a-La0.86Zr0.14O1.57 by ML-r²SCAN+rVV10 (remark: a learned potential made the glass) => formation energy E_f -3.7 eV atom⁻¹
a-B0.81H0.19 (3.217 g/cc) by ML-r²SCAN+rVV10 (remark: a learned potential made the glass) => formation energy E_f 0.3 eV atom⁻¹
B16Co55W29 metallic glass by ML-DFT-r2SCAN (remark: a learned potential made the glass) => formation energy E_f 0.2 eV atom⁻¹
a-Ge19Se66Te15 by ML-r²SCAN+rVV10 (remark: a learned potential made the glass) => formation energy E_f -0.1 eV atom⁻¹
a-Al0.6Sr0.26Si0.14OxNy (N/(N+O) = 0.12) by ML-r²SCAN+rVV10 (remark: a learned potential made the glass) => formation energy E_f -3.0 eV atom⁻¹
amorphous Co62Zr19Hf12B7 by ML-DFT-r2SCAN (remark: a learned potential made the glass) => formation energy E_f -0.1 eV atom⁻¹
amorphous Se52Ga38Zn10 oxide by ML-r²SCAN+rVV10 (remark: a learned potential made the glass) => formation energy E_f -1.5 eV atom⁻¹
a-Zr0.67Ca0.33O1.67 by ML-r²SCAN+rVV10 (remark: a learned potential made the glass) => formation energy E_f -3.6 eV atom⁻¹
a-Zr0.75Ti0.25O2 by ML-r²SCAN+rVV10 (remark: a learned potential made the glass) => formation energy E_f -3.6 eV atom⁻¹
a-Ag3Ge55S42 by ML-r²SCAN+rVV10 (remark: a learned potential made the glass) => formation energy E_f -0.1 eV atom⁻¹
a-Ga0.48La0.39Ta0.13O1.63 by ML-r²SCAN+rVV10 (remark: a learned potential made the glass) => formation energy E_f -2.9 eV atom⁻¹
amorphous Te36Ga26Ti23Pb15 oxide by ML-r²SCAN+rVV10 (remark: a learned potential made the glass) => formation energy E_f -1.9 eV atom⁻¹